Estimates, from a fitted model

ML-estimated band-gap energy (YSBr): 3.83 electron volts
ML-estimated resistivity ρ (scandium boride (ScB<sub>6</sub>)): 87 μΩ cm
ML-estimated modulus of compression (Sb<sub>3</sub>Os): 91 GPa
ML-estimated band-gap energy (lanthanum molybdenum sulfide (La<sub>6</sub>Mo<sub>8</sub>S<sub>33</sub>)): 1.74 electron volts
ML-estimated band-gap energy (Pr<sub>2</sub>B<sub>2</sub>SO<sub>9</sub>): 5.54 electron volts
ML-estimated band-gap energy (gadolinium gallium sulfide (Gd<sub>1.2</sub>Ga<sub>0.8</sub>S<sub>3</sub>)): 1.71 electron volts
ML-estimated shear modulus (Yb2Si5Er3 (Ibam)): 57 gigapascals
ML-estimated resistivity ρ (titanium praseodymium magnesium carbide (TiPrMgC)): 71 μΩ cm